ML-r2SCAN+rVV10 with HSE06 band edges gives TiN(001) in contact with LaPO₄(001) (monazite structure) a Schottky barrier height for electrons of 2.1 eV.

ML-r2SCAN+rVV10 with HSE06 band edges predicts that Cr(110) in contact with Y₂Si₂O₇(111) (thortveitite structure) has a Schottky barrier height for electrons of 1.9 eV.

ML-r2SCAN+rVV10 with HSE06 band edges predicts that Cd(0001) in contact with SrO-terminated SrTiO₃(001) (cubic perovskite structure) has a Schottky barrier height for electrons of 1.0 eV.

ML-r2SCAN+rVV10 with HSE06 band edges predicts that Sr(111) in contact with CaMoO₄(001) (scheelite structure) has a Schottky barrier height for electrons of 0.4 eV.

ML-r2SCAN+rVV10 with HSE06 band edges predicts that Ti(0001) on Zr-ended CaZrO3(010) (orthorhombic perovskite structure) has a Schottky barrier height for electrons of 1.3 eV.

ML-r2SCAN+rVV10 with HSE06 band edges gives Cu(001) in contact with BeO(10−10) (wurtzite structure) a Schottky barrier height for electrons of 5.2 eV.

ML-r2SCAN+rVV10 with HSE06 band edges gives Ru(0001) in contact with La₂SiO₅(100) (X1 oxyorthosilicate structure) a Schottky barrier height for electrons of 2.8 eV.

ML-r2SCAN+rVV10 with HSE06 band edges predicts that Sb(0001) on Y2O3(110) (bixbyite structure) has a Schottky barrier height for electrons of 3.2 eV.